formula & method & remark & hole barrier height [eV] \\
\hline
gallium nitride (000$\bar{1}$)/Rh$_2$Si interface & ML-r2SCAN with HSE06 band edges & this method failed a lab check & 2.17 \\